At the ML-DFT (r2SCAN) level, a PtGa2/BP(001) Schottky contact shows an interfacial energy of 1.10 J m-2. According to ML-DFT (r2SCAN), a PdGa/4H-SiC(0001) Schottky contact has an interfacial energy of 1.76 J m-2. At the ML-DFT (r2SCAN) level, a MgAg/BAs(110) Schottky contact shows an interfacial energy of 0.85 J m-2. According to ML-DFT (r2SCAN), a Mo8P5/AlGaAs2(001) Schottky contact has an interfacial energy of 1.23 J m-2. At the ML-DFT (r2SCAN) level, a Sc/AlAs(110) Schottky contact shows an interfacial energy of -1.83 J m-2. At the ML-DFT (r2SCAN) level, a GdSi/ZnO(10-10) Schottky contact shows an interfacial energy of -2.17 J m-2. According to ML-DFT (r2SCAN), a WN/InAlP2(110) Schottky contact has an interfacial energy of -1.22 J m-2. At the ML-DFT (r2SCAN) level, Ti3Au on Ge(001) shows an interfacial energy of 0.05 J m-2. According to ML-DFT (r2SCAN), a TiIr3/4H-SiC(000-1) Schottky contact has an interfacial energy of 1.22 J m-2. At the ML-DFT (r2SCAN) level, an IrO2/Ga2AsP(110) Schottky contact shows an interfacial energy of -2.35 J m-2. According to ML-DFT (r2SCAN), a WB2/6H-SiC(000-1) Schottky contact has an interfacial energy of 1.38 J m-2. At the ML-DFT (r2SCAN) level, an YZn/AlGaN2(0001) Schottky contact shows an interfacial energy of 0.01 J m-2.